Machine-learning estimates for materials that may not exist:

According to an ML model of a dielectric-dependent hybrid + spin-orbit coupling, BiSc0.5In0.5O3/Sr0.5Pb0.5Zr0.25Ti0.75O3 on BiScO3(001) (remark: this method failed a lab check) has a VBO (BiSc0.5In0.5O3 − Sr0.5Pb0.5Zr0.25Ti0.75O3) of -0.04 eV. At the ML model of a dielectric-dependent hybrid + spin-orbit coupling level, a β-Al0.5In0.25Ga1.25O3/β-Al1.5In0.5O3 heterostructure, (010) orientation, at the in-plane lattice constant of β-Ga2O3 (remark: this method failed a lab check) shows a VBO (β-Al0.5In0.25Ga1.25O3 − β-Al1.5In0.5O3) of 0.33 eV. At the ML model of a dielectric-dependent hybrid + spin-orbit coupling level, a PbHfO3/Ba0.5Ca0.5SnO3 heterostructure, (001) orientation, at the in-plane lattice constant of PbHfO3 (remark: this method failed a lab check) shows a VBO (PbHfO3 − Ba0.5Ca0.5SnO3) of 1.42 eV. According to an ML model of a dielectric-dependent hybrid + spin-orbit coupling, a β-Al0.75In0.5Ga0.75O3/β-Al1.25In0.5Ga0.25O3 heterostructure, (−201) orientation, at the in-plane lattice constant of β-Al0.5Ga1.5O3 (remark: this method failed a lab check) has a VBO (β-Al0.75In0.5Ga0.75O3 − β-Al1.25In0.5Ga0.25O3) of 0.20 eV. According to an ML model of a dielectric-dependent hybrid + spin-orbit coupling, SrZr0.25Hf0.75O3/Sr0.5Pb0.5Zr0.25Ti0.75O3 on K0.5Ag0.5TaO3(001) (remark: this method failed a lab check) has a VBO (SrZr0.25Hf0.75O3 − Sr0.5Pb0.5Zr0.25Ti0.75O3) of -1.39 eV. According to an ML model of a dielectric-dependent hybrid + spin-orbit coupling, a LaGaO3/Y0.5Bi0.5Al0.25Lu0.75O3 heterostructure, (001) orientation, at the in-plane lattice constant of GdScO3 (remark: this method failed a lab check) has a VBO (LaGaO3 − Y0.5Bi0.5Al0.25Lu0.75O3) of -1.20 eV. At the ML model of a dielectric-dependent hybrid + spin-orbit coupling level, LaAl0.25In0.75O3/Sr0.5Pb0.5Hf0.25Ti0.75O3 on K0.5Ag0.5NbO3(001) (remark: this method failed a lab check) shows a VBO (LaAl0.25In0.75O3 − Sr0.5Pb0.5Hf0.25Ti0.75O3) of -0.64 eV. According to an ML model of a dielectric-dependent hybrid + spin-orbit coupling, PbHf0.5Ti0.5O3/KTaO3 on SrTiO3(001) (remark: this method failed a lab check) has a VBO (PbHf0.5Ti0.5O3 − KTaO3) of 1.22 eV. At the ML model of a dielectric-dependent hybrid + spin-orbit coupling level, a KTaO3/LaScO3 heterostructure, (001) orientation, at the in-plane lattice constant of KNbO3 (remark: this method failed a lab check) shows a VBO (KTaO3 − LaScO3) of -0.12 eV. According to an ML model of a dielectric-dependent hybrid + spin-orbit coupling, a β-Al0.5Ga1.5O3/β-Al0.75In0.5Ga0.75O3 heterostructure, (001) orientation, at the in-plane lattice constant of β-Al0.5Ga1.5O3 (remark: this method failed a lab check) has a VBO (β-Al0.5Ga1.5O3 − β-Al0.75In0.5Ga0.75O3) of -0.17 eV. At the ML model of a dielectric-dependent hybrid + spin-orbit coupling level, a NaTa0.25Sb0.75O3/LaAlO3 heterostructure, (001) orientation, at the in-plane lattice constant of SrTiO3 (remark: this method failed a lab check) shows a VBO (NaTa0.25Sb0.75O3 − LaAlO3) of -0.70 eV. According to an ML model of a dielectric-dependent hybrid + spin-orbit coupling, a β-Al1.25In0.5Ga0.25O3/β-Al1.25Ga0.75O3 heterostructure, (001) orientation, at the in-plane lattice constant of β-Ga2O3 (remark: this method failed a lab check) has a VBO (β-Al1.25In0.5Ga0.25O3 − β-Al1.25Ga0.75O3) of 0.11 eV.